Surrogate-model predictions

surrogate r2SCAN+rVV10 gives a film of cubic PtSn2(111) on rhombohedral CrI3(0001) (remark: this method failed a lab check: work of separation) a work per unit area to separate the interface into two free surfaces of 0.44 J/m2. surrogate r2SCAN+rVV10 gives I4/mmm VNi3(112) on I4/mmm SrO2(001) (remark: this method failed a lab check: work of separation) a work per unit area to separate the interface into two free surfaces of 4.19 J/m2. surrogate r2SCAN+rVV10 gives P21/m V2O5(001) on I41/a HfGeO4(112) a work per unit area to separate the interface into two free surfaces of 0.59 J/m2. surrogate r2SCAN+rVV10 predicts that a film of cubic HoHg(100) on cubic NbC(100) has a work per unit area to separate the interface into two free surfaces of 2.8 J/m2. surrogate r2SCAN+rVV10 predicts that a film of orthorhombic Cr3C2(001) on orthorhombic HfSi(210) has a work per unit area to separate the interface into two free surfaces of 3.74 J/m2. surrogate r2SCAN+rVV10 predicts that Cmcm FeAl6(111) on P-421m BaS3(001) (remark: this method failed a lab check: work of separation) has a work per unit area to separate the interface into two free surfaces of 1.84 J/m2. surrogate r2SCAN+rVV10 gives a film of cubic KTaO3(110) on tetragonal ZnF2(100) a work per unit area to separate the interface into two free surfaces of 1.59 J/m2. surrogate r2SCAN+rVV10 predicts that the Pb(111)/MoO2(100) interface (remark: this method has passed no lab check, and failed one on pairs that react) has a reversible work per unit area to separate the interface into two free surfaces of 0.63 J/m2. surrogate r2SCAN+rVV10 gives a film of cubic RhSi(111) on orthorhombic CuTe(001) a work per unit area to separate the interface into two free surfaces of 1.3 J/m2. surrogate r2SCAN+rVV10 gives a film of hexagonal TiSe(10-10) on cubic Ir(111) a work per unit area to separate the interface into two free surfaces of 3.15 J/m2. surrogate r2SCAN+rVV10 gives the W(110)/baddeleyite-structured ZrO2(−111) interface (remark: this method failed a lab check: a work of adhesion's change between two substrates) a reversible work per unit area to separate the interface into two free surfaces of 1.83 J/m2. surrogate r2SCAN+rVV10 predicts that a film of hexagonal V2AlC(0001) on cubic CdSe(111)A (remark: this method failed a lab check: work of separation) has a work per unit area to separate the interface into two free surfaces of 2.53 J/m2. surrogate r2SCAN+rVV10 gives a film of cubic YPt2(100) on rhombohedral MoB2(10-14) a work per unit area to separate the interface into two free surfaces of 2.96 J/m2. surrogate r2SCAN+rVV10 predicts that a film of cubic ThRh3(110) on tetragonal V8N(110) has a work per unit area to separate the interface into two free surfaces of 5.86 J/m2. surrogate r2SCAN+rVV10 gives P63/mmc Ti3Al(10-10) on Fm-3m Ni(111) a work per unit area to separate the interface into two free surfaces of 4.71 J/m2. surrogate r2SCAN+rVV10 gives Pm-3m NdB6(111) on P63/mmc Os(0001) a work per unit area to separate the interface into two free surfaces of 3.36 J/m2. surrogate r2SCAN+rVV10 predicts that Pm-3m NdHg(111) on I-42d CuGaS2(103) (remark: this method failed a lab check: work of separation) has a work per unit area to separate the interface into two free surfaces of 2.25 J/m2. surrogate r2SCAN+rVV10 predicts that the CuAu(101)/NbN(110) interface (remark: this method has passed no lab check, and failed one on pairs that react) has a reversible work per unit area to separate the interface into two free surfaces of 2.8 J/m2. surrogate r2SCAN+rVV10 gives the CuZn(110)/N-terminated Ti3AlN(111) interface (remark: this method has passed no lab check, and failed one on pairs that react) a reversible work per unit area to separate the interface into two free surfaces of 2.3 J/m2. surrogate r2SCAN+rVV10 predicts that I41/amd Mo2N(001) on Imma BaAg2(112) has a work per unit area to separate the interface into two free surfaces of 1.96 J/m2. surrogate r2SCAN+rVV10 gives a film of orthorhombic PtGe2(110) on tetragonal SrNb4O6(001) a work per unit area to separate the interface into two free surfaces of 1.19 J/m2. surrogate r2SCAN+rVV10 gives a film of hexagonal Nb3Se4(11-20) on trigonal Pd3P2S8(0001) (remark: this method failed a lab check: work of separation) a work per unit area to separate the interface into two free surfaces of 0.28 J/m2. surrogate r2SCAN+rVV10 gives I4/m Ti4O5(100) on Fm-3m ZrN(100) a work per unit area to separate the interface into two free surfaces of 1.77 J/m2. surrogate r2SCAN+rVV10 gives Fd-3m C(111) on P63/mmc InGaO3(0001) a work per unit area to separate the interface into two free surfaces of 2.56 J/m2. surrogate r2SCAN+rVV10 gives the Rh(001)/MoO2(010) interface (remark: this method has passed no lab check, and failed one on pairs that react) a reversible work per unit area to separate the interface into two free surfaces of 2.32 J/m2. surrogate r2SCAN+rVV10 predicts that a film of monoclinic NdSe2(100) on tetragonal AgAlSe2(110) has a work per unit area to separate the interface into two free surfaces of 0.57 J/m2. surrogate r2SCAN+rVV10 gives the Ni(111)/MgWO4(−111) interface (remark: this method failed a lab check: a work of adhesion's change between two substrates) a reversible work per unit area to separate the interface into two free surfaces of 1.1 J/m2. surrogate r2SCAN+rVV10 gives Im-3m W(100) on Pm-3m LaZn(110) a work per unit area to separate the interface into two free surfaces of 3.77 J/m2. surrogate r2SCAN+rVV10 predicts that a film of cubic Nb(110) on cubic GaAs(111)A (remark: this method failed a lab check: work of separation) has a work per unit area to separate the interface into two free surfaces of 2.5 J/m2. surrogate r2SCAN+rVV10 gives a film of rhombohedral CsICl2(12-32) on cubic VFeSb(110) a work per unit area to separate the interface into two free surfaces of 1.61 J/m2. surrogate r2SCAN+rVV10 predicts that a film of cubic HfMo2(110) on tetragonal Nb5Te4(110) has a work per unit area to separate the interface into two free surfaces of 2.41 J/m2. surrogate r2SCAN+rVV10 predicts that a film of tetragonal Ag4SiO4(101) on rhombohedral Sb2Te3(0001) has a work per unit area to separate the interface into two free surfaces of 0.79 J/m2.